Estimates from a network trained on simulations for materials that may not exist (not simulated directly)

With ML-r2SCAN+U, we obtain for kirschsteinite (CaFeSiO4) (at 300 K) an isotopically pure κ_ph of 5 W m-1 K-1.

With ML-HSE06, we obtain for Zr4H15C8O12 (space group P21/c) an ion-clamped dielectric constant of 2.9.

With ML-r2SCAN+U, we obtain for Mg2Ge3O8(011) (space group P-1) a surface energy σ of 1.1 J/m^2.

Calculations on AuGaSe2 (space group P42/m) with ML-r2SCAN+rVV10 yield a m_h* of 0.8 mₑ.

With ML-r2SCAN+rVV10, we obtain for (N2H5)(BF4) (space group R-3) a predicted E_g of 7.4 eV.

With ML-r2SCAN+U, we obtain for anhydrous sodium alum (space group C2/m) a shear modulus of 40 GPa.

With ML-r2SCAN, we obtain for In4WO5 (space group P2/c) (remark: without LO-TO splitting) a highest Γ-point phonon frequency of 727 1/cm.

Calculations on Imma Ca3GeO(121) on Pm-3m SrTiO3(100) with ML-r2SCAN+rVV10 with HSE06 band edges yield a valence-band edge of the film above that of the substrate of 3.7 eV.